Estimated by a model fitted to DFT

{"formula": "Rh(110) on a RbLaO₂(101̄4) substrate", "xc": "ML-estimated r2SCAN+rVV10", "remark": "this method failed a lab check: work of separation", "work of separation per unit area [J/m^2]": 1.58}
{"formula": "Ti₄O₅(101) on a Sn(100) substrate", "xc": "ML-estimated r2SCAN+rVV10", "work of separation per unit area [J/m^2]": 2.29}
{"formula": "Zr₂InN(101̄0) on a SnS₂(0001) substrate", "xc": "ML-estimated r2SCAN+rVV10", "remark": "this method failed a lab check: work of separation", "work of separation per unit area [J/m^2]": 1.62}
{"formula": "YB₂(101̄1) (aluminium diboride type) covered by Sb(0001)", "xc": "ML-estimated r2SCAN+rVV10", "remark": "this method has passed no lab check, and failed one on pairs that react", "interface separation energy [J/m^2]": 1.2}
{"formula": "Cr₂AlC(0001) on a FeAl₆(001) substrate", "xc": "ML-estimated r2SCAN+rVV10", "work of separation per unit area [J/m^2]": 4.58}
{"formula": "δ-NbN(100) on a Mo(110) substrate", "xc": "ML-estimated r2SCAN+rVV10", "work of separation per unit area [J/m^2]": 3.7}
{"formula": "Nb₂C(011̄1) (anti-CdI2 type) covered by Sb(0001)", "xc": "ML-estimated r2SCAN+rVV10", "remark": "this method has passed no lab check, and failed one on pairs that react", "interface separation energy [J/m^2]": 1.54}
{"formula": "La₂SiO₅(100) on a RbI(100) substrate", "xc": "ML-estimated r2SCAN+rVV10", "work of separation per unit area [J/m^2]": 0.64}
{"formula": "LaSe(100) on a CaCl₂(010) substrate", "xc": "ML-estimated r2SCAN+rVV10", "remark": "this method failed a lab check: work of separation", "work of separation per unit area [J/m^2]": 0.36}
{"formula": "P63/mmc Co(0001) on I4/mmm La2O2Te(103)", "xc": "ML-estimated r2SCAN+rVV10", "remark": "this method failed a lab check: work of separation", "work of separation per unit area [J/m^2]": 1.39}
{"formula": "CsAu(110) on a ScTaO₄(110) substrate", "xc": "ML-estimated r2SCAN+rVV10", "work of separation per unit area [J/m^2]": 0.58}
{"formula": "Bi₂Ir₂O₇(111) on an Ag(111) substrate", "xc": "ML-estimated r2SCAN+rVV10", "work of separation per unit area [J/m^2]": 1.43}